Machine-learning estimates, not calculations

A nearest-neighbor pair of interstitial Fe and Sb in place of one Sn atom in rutile SnO2 was studied in surrogate HSE06, where its E_B (neutral) equals 0.05 eV.
Ti on the Zr site paired with a Li atom at an interstitial site in monoclinic ZrO2 (space group P21/c) was studied in ML-estimated HSE06, where its pair binding energy at total charge +2 equals 0.27 eV.
Within ML-HSE06, a complex of one Fe atom in an interstitial position and a single Zn atom replacing Ga at nearest-neighbour separation in wurtzite GaN (space group P63mc) is found to have a charge-conserving binding energy for Zn_Ga(-1) + Fe_i(+1) → Zn_Ga–Fe_i(0) of 0.87 eV.
Within surrogate HSE06, substitutional Cu on the Zn site adjacent to C on the O sublattice in wurtzite ZnO (space group P63mc) is found to have a binding energy (positive if they attract) (between neutral defects) of 0.6 eV.
Within surrogate HSE06, one In atom in an interstitial position as a nearest neighbour of substitutional F on the O site in bixbyite In2O3 is found to have a binding energy for F_O(+1) + In_i(+1) → F_O–In_i(+2) of -0.15 eV.
In in place of one Mo atom next to a Co interstitial in bulk 2H-MoS2 was studied in ML-HSE06, where its Fermi-level-dependent binding energy at the conduction band's bottom equals 0.73 eV.
A complex of Ga on the Cd sublattice and a single Ni atom replacing Cd at nearest-neighbour separation in zinc-blende CdTe (space group F-43m) was studied in ML-predicted HSE06, where its binding energy for E_F pinned at mid-gap equals 0.01 eV.
Within ML-HSE06, F on the O sublattice as a nearest neighbour of Be at an interstitial site in alpha-quartz SiO2 (space group P3221) is found to have a binding energy (positive if they attract) (F_O(+1) + Be_i(0) → F_O–Be_i(+1)) of 3.44 eV.
A nearest-neighbor pair of interstitial F and interstitial Cr in β-Ga2O3 was studied in ML-estimated HSE06, where its complex binding energy for total charge 0 equals 0.75 eV.
Within ML-estimated HSE06, Na at an interstitial site as a nearest neighbour of the Co interstitial in wurtzite AlN is found to have a binding energy (Fermi level at mid-gap) of -0.34 eV.
A complex of a single P atom replacing As and the Na_i defect at nearest-neighbour separation in zinc-blende AlAs was studied in ML-predicted HSE06, where its Fermi-level-dependent binding energy at the conduction band's bottom equals -0.01 eV.
Within surrogate HSE06, the first-neighbour pair formed by the F_i defect and the Ag_Si substitutional defect in silicon is found to have an energy gain upon Ag_Si(-1) + F_i(+1) → Ag_Si–F_i(0) of 1.11 eV.